Surrogate-model predictions

## SiC in P63mc, Cr interstitial, q = +3, 4H
ML-r2SCAN results
diffusion barrier: 3 eV